Estimated by a model fitted to DFT

Crystal & Theory & Work of separation per unit area [J m-2] \\
\hline
R-3m LiPb(10-11) on Pm-3m ScRh3(100) & estimated r2SCAN+rVV10 & 2.7 \\
hexagonal MoC (10-10) with a L12 ThRh3 (100) overlayer & estimated r2SCAN+rVV10 & 5.9 \\